Task: estimate the ML-r2SCAN result for C3Hf4S3Sc2 [C2/c].
Answer: minimum plasma frequency 1.99 eV

Task: estimate the ML-r2SCAN result for Ca7Al13 [P-3m1].
Answer: minimum plasma frequency 2.54 eV

Task: estimate the ML-r2SCAN result for BBa12In2MoPt5 [Cmcm].
Answer: minimum plasma frequency 1.14 eV

Q: What does ML-r2SCAN give for Mg5PdZn2 [I4/mcm]?
A: The minimum plasma frequency is 5.14 eV.

Q: What does ML-r2SCAN give for NbFeB2 [Amm2]?
A: The minimum plasma frequency is 2.43 eV.

Task: estimate the ML-r2SCAN result for B3MoNb4 [Pmmm].
Answer: minimum plasma frequency 3.57 eV

Task: estimate the ML-r2SCAN result for PtRhSi2Sr [I-4m2].
Answer: minimum plasma frequency 4.02 eV

Task: estimate the ML-r2SCAN+rVV10 result for AgMo6Te6 [C2/m].
Answer: minimum plasma frequency 0.73 eV

Task: estimate the ML-r2SCAN result for ScPd2Zn [P4/mmm].
Answer: minimum plasma frequency 4.59 eV

Task: estimate the ML-r2SCAN result for Mo5Ag2N3 [R-3m].
Answer: minimum plasma frequency 2.23 eV

Task: estimate the ML-r2SCAN result for C4Ta2V3 [C2/m].
Answer: minimum plasma frequency 3.02 eV

Task: estimate the ML-r2SCAN result for AgTiV2 [P42/mmc].
Answer: minimum plasma frequency 1.78 eV

Task: estimate the ML-r2SCAN result for Fe11PtY [C2/m].
Answer: minimum plasma frequency 3.81 eV

Q: What does ML-r2SCAN give for Bi2RhTi4 [I4/mcm]?
A: The minimum plasma frequency is 1.01 eV.

Task: estimate the ML-r2SCAN result for CrTe6Zr3 [R-3].
Answer: minimum plasma frequency 1.18 eV

Q: What does ML-r2SCAN+rVV10 give for S2Se2Sr2Ta [I4/mmm]?
A: The minimum plasma frequency is 0.84 eV.

Q: What does ML-r2SCAN give for AgCrY4 [P4/mmm]?
A: The minimum plasma frequency is 1.42 eV.

Task: estimate the ML-r2SCAN result for CdFeTa [Cmcm].
Answer: minimum plasma frequency 2.35 eV

Task: estimate the ML-r2SCAN result for MgIr4Sn3 [R-3m].
Answer: minimum plasma frequency 4.31 eV

Task: estimate the ML-r2SCAN result for Ba3Ga9Al2 [Immm].
Answer: minimum plasma frequency 3.41 eV

Task: estimate the ML-r2SCAN result for Mn9Co2Ir2Ru3 [Pm].
Answer: minimum plasma frequency 1.74 eV

Q: What does ML-r2SCAN give for CrIn3Pt15RhY3 [Pmmm]?
A: The minimum plasma frequency is 2.06 eV.

Task: estimate the ML-r2SCAN result for GaHfRh [Pnma].
Answer: minimum plasma frequency 3.04 eV

Task: estimate the ML-r2SCAN result for AgLa2Ni5Sr2 [Cmm2].
Answer: minimum plasma frequency 1.87 eV